A fitted model's guesses for possibly hypothetical materials (not simulated directly):

When InGaP (In content 43.75%)/InGaP (In content 37.5%), coherently strained to (001)-oriented AlP is calculated with ML-HSE06+SOC (remark: this method failed a lab check), the conduction band offset ΔE_c (positive if lower in In0.4375Ga0.5625P) is 0.02 eV.
We ran ML-r2SCAN+rVV10 on amorphous Ga68Si18Ge14 oxide (remark: a learned potential made the glass) and found that its Young's modulus E is 91 GPa.
We ran ML-r2SCAN+rVV10 with HSE06 band edges on an orthorhombic MoGe2(100)/orthorhombic Zr3N4(100) Schottky contact (remark: this method failed a lab check) and found that its n-type Schottky barrier is 0.18 eV.
We ran ML-r2SCAN+rVV10 with HSE06 band edges on the interface between Ir(001) and La2SiO5(−101) and found that its n-type Schottky barrier is 3.43 eV.
We ran ML-DFT (r2SCAN) on a Sm/SiGe(110) Schottky junction and found that its interfacial energy per unit area (γ_int) is -2.27 J/m².
When a stack with a mixed oxide of tantalum (75%) and technetium (25%) between amorphous SiO2 and amorphous HfO2 is calculated with ML-DFT (r2SCAN) (remark: a learned potential made the glass; this method failed a lab check; the HfO2 is largely crystalline), the threshold voltage shift ΔV_th is -0.316 V.
When Ca2LaGaO5 (space group Ima2) is calculated with ML-DFT (r2SCAN), the estimated band gap is 3.64 eV.
We ran ML-HSE06+SOC on Si0.125Ge0.875/Ge on GaAs(001) (remark: this method failed a lab check) and found that its valence band offset ΔE_v (positive if lower in Ge) is -0.11 eV.
We ran ML-HSE06 on a learned potential's paths on O migration by the vacancy mechanism in Ti7ZrO16 (space group I-4m2) (charge: -2, path: the easiest) and found that its migration energy barrier is 0.69 eV.
We ran ML-HSE06+SOC on InAsP (P content 81.25%)/AlAsSb (Sb content 50%), coherently strained to (001)-oriented AlAs0.375Sb0.625 (remark: this method failed a lab check) and found that its conduction band offset ΔE_c (positive if lower in InAs0.1875P0.8125) is 0.71 eV.
When a-Ag10S74Si16 is calculated with ML-r2SCAN+rVV10 (remark: a learned potential made the glass), the Young's modulus E is 17.5 GPa.
We ran an ML model of a dielectric-dependent hybrid+SOC on Sr0.5Pb0.5SnO3/Sr0.5Ca0.5Sn0.25Ti0.75O3, coherently strained to (001)-oriented PrScO3 (remark: this method failed a lab check) and found that its conduction band offset ΔE_c (positive if lower in Sr0.5Pb0.5SnO3) is -0.10 eV.